These calculated values have been blurred a little, so none is exact.

Entry for vacancy-assisted diffusion of substitutional W on Al sites in fcc Al: approximate r2SCAN meta-GGA vacancy formation energy = about 0.5 eV.
Approximate r2SCAN meta-GGA vacancy formation energy for Cr migration by the vacancy mechanism in Ti (P63/mmc, hcp, on Ti's site, paired with a vacancy of Ti): 2.29 eV.
For vacancy-assisted diffusion of substitutional Pt on Al sites in fcc Al, the vacancy formation energy at the approximate r2SCAN meta-GGA level of theory is about 0.49 eV.
With exchange and correlation described by approximate r2SCAN meta-GGA, the vacancy formation energy for Ga migration by the vacancy mechanism in Mo (Im-3m, bcc, on Mo's site, paired with a vacancy of Mo) is about 2.87 eV.
For the vacancy formation energy for Au migration by the vacancy mechanism in Rh (Fm-3m, fcc, on Rh's site, paired with a vacancy of Rh), the approximate r2SCAN meta-GGA value is about 1.93 eV.
This section concerns vacancy-assisted diffusion of substitutional W on Mo sites in bcc Mo, whose vacancy formation energy in approximate r2SCAN meta-GGA is about 3.5 eV.
The short answer is that the approximate r2SCAN meta-GGA vacancy formation energy for vacancy-assisted diffusion of substitutional Mg on Ni sites in fcc Ni is about 1.63 eV.
For a system consisting of vacancy-assisted diffusion of substitutional Ni on Rh sites in fcc Rh, the approximate r2SCAN meta-GGA vacancy formation energy is 2.18 eV.
The approximate r2SCAN meta-GGA vacancy formation energy for vacancy-assisted diffusion of substitutional Sn on Ru sites in hcp Ru is about 2.5 eV.
In the case of Ni migration by the vacancy mechanism in Ta (Im-3m, bcc, on Ta's site, paired with a vacancy of Ta), the vacancy formation energy from approximate r2SCAN meta-GGA is about 2.7 eV.
The approximate r2SCAN meta-GGA prediction for the vacancy formation energy of vacancy-assisted diffusion of substitutional Cu on Ru sites in hcp Ru is about 2.41 eV.
Property: vacancy formation energy; system: vacancy-assisted diffusion of substitutional Cr on Nb sites in bcc Nb; approximate r2SCAN meta-GGA value: 2.56 eV.
The vacancy formation energy obtained with approximate r2SCAN meta-GGA for vacancy-assisted diffusion of substitutional Cr on Ni sites in fcc Ni is 1.46 eV.
